Estimated by a model fitted to DFT

* m-zirconium dioxide, Hf_{Zr}–Ni_{i} pair: ML-predicted HSE06 binding energy of the complex (neutral defects, positive = bound) 0.06 eV
* beta-gallium(III) oxide [C2/m, #12], Hf_{Ga}–Re_{Ga} pair: ML-estimated HSE06 binding energy of the complex ((Hf_{Ga}-Re_{Ga})[+2] formed from Hf_{Ga}[+1] + Re_{Ga}[+1], positive = bound) -0.29 eV
* cubic diamond (carbon), C_{i}–Mn_{i} pair: ML-predicted HSE06 (remark: shallow levels aren't counted) (+2/+1) charge transition level above the VBM 0.64 eV
* α-quartz SiO2 [P3221], Y on Si's site next to interstitial C: surrogate HSE06 binding energy of the complex (neutral defects, positive = bound) 3.64 eV
* SiC (silicon carbide) [P6_3mc, #186], diffusion of interstitial Ni, 4H, q=+2: ML-r2SCAN migration barrier 2.38 eV
* GeO2 (germania) [P3_121, #152], diffusion of interstitial Cr, α-quartz, q=+1: estimated r2SCAN migration barrier 0.29 eV
* InGaZnO4 [P2/m], Hf on In's site next to Li on Ga's site, an ordered alloy: surrogate HSE06 binding energy of the complex (EF at the VBM, positive = bound) -0.07 eV
* ferroelectric orthorhombic hafnia, Re_{Hf}–S_{O} pair: ML-estimated HSE06 binding energy of the complex ((Re_{Hf}-S_{O})[+1] formed from Re_{Hf}[+1] + S_{O}[0], positive = bound) 0.67 eV